Approximate values from a learned model for real and hypothetical materials

Calculations on cubic RaSe [Fm-3m] (temperature: 300) with ML-r²SCAN yield a mean lattice thermal conductivity with one isotope of each element at 300 K by the Boltzmann equation in r2SCAN of 7 W/(m K).